Estimated by a model fitted to DFT

ML-predicted hybrid DFT (HSE06) predicts that Ni on Hf's site next to S on O's site in HfO2 in Pca21 (remark: shallow levels aren't counted) has a transition level (-3/-4) above E_v of 5.95 eV.